Estimates, from a fitted model

# ML-estimated melting point [K]; ML-estimated Debye temperature [K]; ML-estimated compression modulus [gigapascals]; ML-estimated highest Raman-active frequency [wavenumbers]
Cs1.57K0.43, 318 46 2.25 150
Cs2ZnF4, 866 200 28.9 420
EuMn4In8, 1091 230 60 220
NaMgCrH6, 788 520 36.3 1700
CaTi2O5, 1868 600 134 850
Al15Fe85, 1571 440 141 340
CsLaF4, 1226 250 44.0 360
TiCu2, 1299 370 134 270